Machine-learning estimates, not calculations

alpha-Al2O3 [R-3c], In on Al's site next to Lu on Al's site by ML-predicted HSE06 (remark: shallow levels aren't counted) -> E(+1/0) - E_VBM 0.48 eV
diamond cubic Si [Fd-3m], P on Si's site next to interstitial Cr by ML-predicted HSE06 (remark: shallow levels aren't counted) -> E(+2/+1) - E_VBM 0.57 eV
beta-gallium(III) oxide, C–Mg defect pair (C_Ga–Mg_Ga) by ML-predicted HSE06 (remark: shallow levels aren't counted) -> E(+1/0) - E_VBM 0.99 eV
4H-silicon carbide [P63mc, #186], Ge–Nb defect pair (Ge_C–Nb_Si) by ML-estimated HSE06 (remark: shallow levels aren't counted) -> E(+1/0) - E_VBM 1.91 eV
h-boron nitride [P63/mmc, #194], Mn–Cu defect pair (Mn_B–Cu_i) by ML-predicted HSE06 (remark: shallow levels aren't counted) -> E(−1/−2) - E_VBM 5.42 eV
ZrSiO4 [I41/amd], Ba on Si's site next to Nb on Zr's site by ML-predicted HSE06 (remark: shallow levels aren't counted) -> E(+3/+2) - E_VBM 0.22 eV
HfO2 [Pca21], Li on Hf's site next to a vacancy of O by surrogate HSE06 (remark: shallow levels aren't counted) -> E(+1/−1) - E_VBM 1.33 eV
HfSiO4 [I41/amd], Nb on Si's site next to P on O's site by ML-HSE06 (remark: shallow levels aren't counted) -> E(−1/−2) - E_VBM 6.01 eV